Ti5NbN6 in C2/m by ML-DFT-PBEsol => bulk modulus K 309 GPa
amorphous Al48Zr38Co14 oxide by ML-r2SCAN+rVV10 (remark: a learned potential made the glass) => volumetric mass density 4.49 g cm⁻³